Estimated by a model fitted to DFT

| formula | space group | case | theory | remark | result |
|---|---|---|---|---|---|
| 4H-SiC | - | chlorine on the carbon site complexed with titanium on the silicon site | ML-HSE | shallow levels aren't counted | (0/−) acceptor level above the valence band 2.73 eV |
| HfZrO4 | Pc | Mn migration by the interstitial mechanism, ordered ferroelectric, charge +2 | ML-predicted r²SCAN | - | migration barrier 2.33 eV |
| AlAs | - | phosphorus on the aluminum site complexed with an arsenic vacancy | ML-estimated HSE | shallow levels aren't counted | (0/−) acceptor level above the valence band 1.45 eV |
| monoclinic HfO2 | P21/c | C on O's site next to W on Hf's site | ML-estimated HSE | shallow levels aren't counted | (0/−) acceptor level below the conduction band 1.92 eV |
| monoclinic ZrO2 | - | indium on the zirconium site complexed with an interstitial lithium atom | surrogate HSE | shallow levels aren't counted | (0/2−) transition level above the valence band 5.18 eV |
| zinc-blende GaAs | F-43m | Cd on Ga's site next to interstitial Cu | surrogate HSE | - | binding energy E_b for Cd_Ga^{-} + Cu_i^{+} -> (Cd_Ga-Cu_i)^{0} (positive means attraction) 0.48 eV |
| hexagonal GeO2 | - | hafnium on the germanium site complexed with an interstitial vanadium atom | surrogate HSE | - | binding energy E_b for Hf_Ge^{0} + vanadium_i^{0} -> (Hf_Ge-vanadium_i)^{0} (positive means attraction) 0.52 eV |
| α-quartz SiO2 | P3221, no. 154 | copper on the silicon site complexed with niobium on the silicon site | ML-HSE | - | binding energy E_b for Cu_Si^{3-} + Nb_Si^{0} -> (Cu_Si-Nb_Si)^{3-} (positive means attraction) 0.73 eV |
| HfSiO4 | I41/amd | Fe on Si's site next to W on Hf's site | surrogate HSE | - | binding energy E_b for Fe_Si^{0} + W_Hf^{2+} -> (Fe_Si-W_Hf)^{2+} (positive means attraction) 0.21 eV |
| hexagonal La2O3 | P-3m1, no. 164 | diffusion of oxygen-site chlorine via oxygen vacancies, q = -1 | ML-HSE | - | migration barrier 2.25 eV |
| alpha-SnO | P4/nmm, no. 129 | silver on the tin site complexed with arsenic on the oxygen site | estimated HSE | - | binding energy E_b for n-type limit, E_F = E_c (positive means attraction) 0.07 eV |
| zinc-blende InP | F-43m | Te on P's site next to interstitial Mn | estimated HSE | - | binding energy E_b for Te_P^{+} + Mn_i^{2+} -> (Te_P-Mn_i)^{3+} (positive means attraction) -0.75 eV |